None of the values below was calculated or measured; each is a machine-learned estimate of what the named method would yield. Some random noise has been added.

The binding energy (positive if they attract) (between neutral defects) for a nearest-neighbor Ba_Ti–Clᵢ pair in rutile titanium dioxide (No. 136), according to ML-predicted DFT-HSE06, is 1.59 eV.
When Mn on Zr's site next to interstitial vanadium in monoclinic ZrO2 (P21/c) is treated with ML-predicted DFT-HSE06, the pair binding energy (neutral pair from neutral constituents, positive means attraction) is 6.5 eV.
Within the ML-predicted DFT-HSE06 approximation, the binding energy of the complex for neutral pair from neutral constituents (positive = bound) for a defect pair of a Be-for-B substitution and a Cl-for-N substitution in c-BN takes the value 6.4 eV.
For a system consisting of the rhenium–antimony complex (ReGa–SbN) in wurtzite GaN (P63mc, No. 186), the ML-predicted DFT-HSE06 pairing energy for neutral defects (energy released on pairing) is 2.0 eV.
The binding energy (positive if they attract) (between neutral defects) that ML-predicted DFT-HSE06 assigns to a pair made of a Sb atom occupying a S lattice site and a Se atom occupying a S lattice site in zinc-blende ZnS (F-43m) is 0.33 eV.
For the binding energy (energy cost of separating the pair) for neutral pair from neutral constituents for a defect pair of selenium-site fluorine and selenium-site hydrogen (F_Se–H_Se) in 2H-WSe2 (P6_3/mmc), the ML-predicted DFT-HSE06 value is 0.89 eV.
Here the association energy for neutral pair from neutral constituents (positive = bound) for the Se-As pair (Se_O–As_O) in Si₂N₂O (Cmc2₁, No. 36) is given by ML-predicted DFT-HSE06 as about -0.5 eV.
Our ML-predicted DFT-HSE06 estimate of the association energy (neutral pair from neutral constituents, positive = bound) for interstitial Hf next to interstitial Na in ceria (CeO2) (Fm-3m) is about 1.2 eV.
Estimated binding energy (positive if they attract) (between neutral defects) for the Ni_i-V_S complex in 2H-tungsten disulfide (P63/mmc, #194) (ML-predicted DFT-HSE06): 1.07 eV.
The binding energy (positive if they attract) (between neutral defects) that ML-predicted DFT-HSE06 assigns to a vacancy of O next to Sb on Ti's site in rutile TiO2 (P42/mnm) is 0.24 eV.
The predicted pair binding energy (isolated defects minus complex) for neutral pair from neutral constituents for a vacancy–Zn defect pair (Va_{Si}–Zn_{Si}) in quartz (silica) (P3_221, No. 154), using ML-predicted DFT-HSE06, is about 2.6 eV.
For reference, the ML-predicted DFT-HSE06 complex binding energy for neutral pair from neutral constituents (positive means attraction) for gallium-site silver next to indium-site silicon (AgGa–SiIn) in CuAu-I ordered In0.5Ga0.5As (P-4m2, alloy in an ordered configuration) is 0.8 eV.
For the pair binding energy for neutral pair from neutral constituents (positive means attraction) for a Cr(Al)-C(Al) pair in theta-Al2O3, the ML-predicted DFT-HSE06 value is about 1.04 eV.
Within the ML-predicted DFT-HSE06 approximation, the pairing energy for neutral defects (isolated defects minus complex) for an As–Na defect pair (As_O–Na_Zr) in monoclinic ZrO2 (P2_1/c) takes the value 4.0 eV.
This section concerns 1L WS2 with a single P atom replacing S sitting right next to a single Sc atom replacing W, whose pair stabilization energy (energy saved by combining two neutral defects into a neutral complex) in ML-predicted DFT-HSE06 is about 1.3 eV.
In the case of Ca on Al's site next to Ca on La's site in rhombohedral LaAlO3 (R-3c), the binding energy (positive if they attract) (between neutral defects) from ML-predicted DFT-HSE06 is 0.3 eV.
